This document contains no calculations or measurements, only machine-learned estimates of what each named method would give. Some random noise has been added.

The surrogate HSE06 functional places the defect-pair binding energy for an interstitial Co atom adjacent to interstitial Al in In2O3 (remark: all defects neutral) at 0.1 eV.
For the relaxed interfacial work of separation for the Ag(111)/rutile-type TiO2(110) junction incorporating a sheet density of 7.0e14 S atoms per cm² (remark: not checked against measurements), the surrogate r2SCAN value is about 0.1 J/m².
Note that the surrogate HSE06 binding energy (separated minus paired, all defects neutral) for silicon with substitutional Hf on the Si site sitting right next to one Pt atom in place of a host Si atom is 1.2 eV.
For a system consisting of an added Ru atom on top of the layer next to one Cr atom adsorbed on the sheet in monolayer WSe2 (remark: all defects neutral), the surrogate HSE06 defect-defect binding energy is 2.78 eV.
